Properties predicted by machine learning for possibly hypothetical materials

| compound | space group | method | (ρλ)_max (worst transport axis) [×10⁻¹⁶ Ω m²] |
|---|---|---|---|
| Mg6IrBa5 | Pmm2 | ML-r2SCAN+rVV10 | 42.3 |
| tetragonal TiNbSn | I4/mmm, tetragonal | ML-r2SCAN meta-GGA | 28.1 |